| crystal | symmetry | method | second-order elastic constant C44 [GPa] |
|---|---|---|---|
| trigonal VRaAsO6 | #149 | ML-DFT (r2SCAN) | 32.6 |
| Ac2CuHg3S7 | P1 | ML-r2SCAN+rVV10 and r2SCAN | 17.4 |
| tetragonal Al5Pd2Ti | #139 | ML-DFT (r2SCAN) | 96.6 |
| La2GaO2Cl | P4/nmm | ML-DFT (r2SCAN) | 19.6 |
| YGa4Co2Rh3 | R3m | ML-DFT (r2SCAN) | 51.2 |
| rhombohedral Rh4Ga3Sc2S12 | #160 | ML-DFT (r2SCAN) | 37.5 |
| (H3O)ITeO6 | P21/c | ML-r2SCAN+rVV10 | 26.2 |
| rhombohedral ZnCu2RuY4 | #166 | ML-DFT (r2SCAN) | 35.5 |
| tetragonal Ga2AgNi5 | #139 | ML-DFT (r2SCAN) | 111.5 |
| Pd5Ga3 | Pbam | ML-DFT (r2SCAN) | 53.8 |
| rhombohedral Ni4Ga3Nd4Ge | #146 | ML-DFT (r2SCAN) | 33.5 |
| orthorhombic Sn18NbSb15Te3S3 | #64 | ML-r2SCAN+rVV10 | 21.9 |
| tetragonal Ni2YGe3 | #139 | ML-DFT (r2SCAN) | 64.3 |
| monoclinic VNbTi4 | #12 | ML-DFT (r2SCAN) | 47.6 |
| tetragonal Sn3Rh8Fe4Mn | #115 | ML-DFT (r2SCAN) | 104.6 |
| monoclinic CrRbP2S7 | #5 | ML-r2SCAN and HSE06 | 6.2 |
| orthorhombic InNiGe | #27 | ML-DFT (r2SCAN) | 43.0 |
| triclinic Li8H5N4NaO4 | #2 | ML-r2SCAN+rVV10 | 18.8 |
| rhombohedral ZnSc2Y4 | #166 | ML-DFT (r2SCAN) | 27.7 |
| tetragonal Ga3Rh4Y | #123 | ML-DFT (r2SCAN) | 68.0 |
| cubic Co4FeBi | #216 | ML-DFT (r2SCAN) | 51.5 |
| orthorhombic Cu5Co3Fe2Sc5 | #25 | ML-DFT (r2SCAN) | 43.7 |
| triclinic Sr7H4P6O24 | #2 | ML-DFT (r2SCAN) | 33.7 |
| orthorhombic Sn2Mg3Ba2 | #63 | ML-DFT (r2SCAN) | 21.9 |
| Y3Zn4Sn4 | Immm | ML-DFT (r2SCAN) | 33.1 |
| orthorhombic Ru3NbP2 | #26 | ML-DFT (r2SCAN) | 100.2 |
| hexagonal Pt3Nd7 | #186 | ML-DFT (r2SCAN) | 16.3 |
| orthorhombic Ru7Y2Ba22O38 | #36 | ML-DFT (r2SCAN) | 36.9 |
| trigonal Cu2Pd3Mg | #164 | ML-DFT (r2SCAN) | 47.5 |
| orthorhombic BaSiMgGa | #38 | ML-DFT (r2SCAN) | 30.9 |
| tetragonal Ti6COSi | #102 | ML-DFT (r2SCAN) | 94.1 |
| Co4PtC2 | Cmcm | ML-DFT (r2SCAN) | 87.1 |